# Machine-learning estimates for known or invented materials (not calculations)

We ran ML-DFT (r2SCAN) on TiReB (space group Pm) and found that its bulk modulus is 282 GPa.

When Lu2Zr3Al6Au6Se6 (space group Cm) is calculated with ML-DFT (r2SCAN), the modulus of elasticity in shear is 36.0 GPa.

When Vac_O^{0} in V3Hg3B3Cl4O9 (space group P-1) (O-rich) is calculated with ML-DFT (r2SCAN), the ΔE_f is 5.42 eV.

When a-HfScON (23 at.% Hf, 14.1 at.% Sc, 54.8 at.% O and 8.2 at.% N) is calculated with ML-DFT (r2SCAN) (remark: a learned potential made the glass), the static relative permittivity ε_r is 21.3.

We ran ML-hybrid DFT (HSE06) on Ca3Hg (space group Pnma) and found that its estimated energy band gap is 0.00 eV.

When Ba3ZrO5 (space group P21) is calculated with ML-r2SCANh (remark: without LO-TO splitting), the top zone-centre optical mode is 694 cm^-1.

When Fe-Zr-C-Cr metallic glass (22 at.% Zr, 7 at.% C and 7 at.% Cr, balance Fe) is calculated with ML-DFT (r2SCAN) (remark: a learned potential made the glass), the density is 7.19 g cm⁻³.

When Ba0.5Sr0.5Hf0.5Sn0.5O3/PbSnO3, strained to PbSnO3 (001) is calculated with an ML model of a dielectric-dependent hybrid + spin-orbit coupling (remark: this method failed a lab check), the conduction band offset ΔE_c (positive if lower in Ba0.5Sr0.5Hf0.5Sn0.5O3) is -2.65 eV.

When a-Sb-C-H (25 at.% C and 9 at.% H, balance Sb, 2.591 g/cm3) is calculated with ML-DFT (r2SCAN) (remark: a learned potential made the glass), the static relative permittivity ε_r is 23.8.

We ran ML-hybrid DFT (HSE06) on NaAgGeF6 (space group P-31c) and found that its estimated energy band gap is 4.58 eV.

When Y3Hf8Ti9Ge12 (space group P2) is calculated with ML-DFT (r2SCAN), the bulk modulus is 126 GPa.

When Fr4RbMgZnCl9 (space group Cmcm) is calculated with ML-r2SCAN+rVV10, the hole effective mass is 4.1 m0.